Compound; Space group; Method; Valence-band hole effective mass [m0]
Li₄HgGe₅Te₇; Pc; ML-DFT (r2SCAN); 0.43